Surrogate-model predictions

Q: What does estimated r²SCAN+rVV10 give for P-3m1 Ba3MgNb2O9(11-20) on F-43m BeTe(110)?
A: The work of separation is 1.1 J/m².